Estimates, from a fitted model

Columns: ML-estimated phononic thermal conductivity [W/(m K)]; ML-estimated shear modulus [gigapascals]
InEuKSbAs = 0.98, 18
Ba0.47Sr0.53Pb3 = 0.79, 17
CoLiS2 = 9.4, 34
RuMg2Te = 2.47, 33
Y2Fe3Ga9 = 3.67, 57
NiSmSb = 4.01, 51
HgSiTe3 = 0.59, 13
Pd0.085Pt0.765MnSb = 2.97, 30
Ni3Co4B = 7.4, 90
Sr5Ga2Sb6 = 0.96, 23
Dy5Ge2As2 = 2.62, 46
Cu0.71Ga0.29InTe2 = 2.53, 19
K0.01Bi2Rh0.3S2.7 = 0.78, 21
Al5Eu = 4.70, 36
P4/mbm Ga2Ba4S2Se5 = 0.79, 21
CoNbP = 13.1, 120
CoNiEr = 5.7, 43
Pt0.99Mn0.01As2 = 17.8, 90
Pmn21 Cs2Ga2P2S9 = 1.17, 11
As2W2O9 = 1.88, 30
GaZr5Si3 = 10.6, 90
CuHf = 7.4, 49
BaSb2Se = 0.86, 18
YSi0.7Ge0.3Au = 3.83, 52
CuSbTe2 = 1.38, 19
AgCd5Y = 1.37, 30
Ca2EuAs2 = 2.70, 29
Mn2AlAgGe2O8 = 3.49, 49
As11.94Eu0.96Fe3Mn = 3.41, 73
P21/c Os0.75Ru0.25AsS = 15.7, 120
ZnHfP2 = 7.6, 53
Cu9Zn3Ce2P7 = 2.28, 49